A fitted model's guesses for possibly hypothetical materials (not simulated directly):

Rb2HgH4 in Cmcm by ML-r2SCAN -> hole effective mass mp* 1.5 m_0
Bi2O2ClBr in Fmmm, #69 by ML-r2SCAN+rVV10 -> hole effective mass mp* 1.5 m_0